crystal & symmetry & case & method & remark & result \\
\hline
nitrogen trifluoride (NF₃) & R-3c & O_F & ML-HSE & further charges may be stable & acceptor level (-/0) above Ev 4.73 eV \\
RuAl(110) on Ga-ended Ti2GaC(0001) (211 MAX structure) & - & - & ML-r2SCAN+rVV10 & this method failed a lab check & work of separation W_sep 3.78 J/m2 \\
MgSbIr₆Pb & P6₃mc & - & ML-r²SCAN & - & bulk modulus K 210 GPa \\
LaSiP₃ & Pna2₁ & (201) surface, from the bulk band edges & ML-HSE & - & IP 4.88 eV \\
CaCd₂P₂ & P-3m1 & - & ML-r²SCAN & - & high-frequency dielectric constant 9.9 \\
Al₃Mn₂ & I4/mmm & (110) surface & ML-r2SCAN+rVV10 & - & γ_surf 1.54 J/m2 \\
Si0.15625Ge0.84375/Si on Si0.75Ge0.25(110) & - & - & ML-HSE06 + spin-orbit coupling & this method failed a lab check & VBO (first layer − the second layer) 0.78 eV \\
MoGeBi & Cmcm & (021) surface & an ML model of the study of adsorption in HSE06+D4 (starting from r2SCAN's structures) & - & ΔE_ads of O (HSE06-D4) 0.34 eV \\
AlAsSb (68.75% Sb)/GaAsSb (50% Sb) on GaSb(001) & - & - & ML-HSE06 + spin-orbit coupling & this method failed a lab check & VBO (first layer − the second layer) -0.42 eV \\
CuIr₂B₂ & Fddd & - & ML-r²SCAN & - & modulus of elasticity in shear 61 GPa \\
K₂Re₃Se₆ & C2/c & - & ML-r²SCAN & - & conduction-band effective mass 1.76 m_e \\
antimony telluride (Sb₂Te₃) & R-3m & I_Te & ML-DD-RSH-CAM & further charges may be stable & donor level (0/+) above Ev 0.37 eV \\
LaPb₃O & P4/nmm & v_O⁰, O-rich & ML-r²SCAN & - & ΔEf 5.41 eV \\
Ca5La4Si2Au9 & P4mm & - & ML-r²SCAN & - & formation energy from the elements -0.81 eV/atom \\
MgCrP2O7 & C2 & - & ML-HSE & - & high-frequency dielectric constant 2.82 \\
orthorhombic YSi(111) on a cubic Co₂MnSi(110) substrate & - & - & ML-r2SCAN+rVV10 & this method failed a lab check & work of separation W_sep 3.08 J/m2 \\
Pd₂B₃ & P6₃/mmc & (10-10) surface & ML-r²SCAN & - & H₂O adsorption energy (r2SCAN) -0.75 eV \\
fcc Cu(111)/orthorhombic InPO₄(112) & - & - & ML-r2SCAN+rVV10 with HSE06 band edges & this method failed a lab check & n-type Schottky barrier 1.39 eV \\
Co₃YRuO₆ & R-3c & - & ML-r²SCAN & - & predicted band-gap energy 0.33 eV \\
2L-LiClO₂ & - & - & ML-r2SCAN+rVV10 & this method failed a lab check & ideal work of separation 0.285 J/m2 \\
Ta2Nb6SiSnPb2 & P4/nmm & Ta and Pb on each other's sites, charge: 0 & ML-r²SCAN & - & energy required to interchange two atoms on nearby lattice sites 1.27 eV \\
Ag₂HgGeSe₄ & Pmn2₁ & v_Se⁰, Se-rich & ML-r2SCAN+rVV10 & - & ΔEf 1.40 eV \\
Ti₅MnRh₆ & Cmmm & (010) surface & ML-RPBE & - & oxygen adsorption energy calculated with the RPBE functional -1.68 eV \\
non-crystalline Ge₃Te₁₅S₈₂ (at.%) & - & - & ML-r²SCAN & a learned potential made the glass & low-frequency dielectric constant 8.0 \\